Surrogate-model predictions

1. monoclinic HfO2, complex of strontium in place of one hafnium atom and a Ni_i interstitial: surrogate HSE06 binding energy associated with Sr_Hf(0) + Ni_i(+2) → Sr_Hf–Ni_i(+2) 1 eV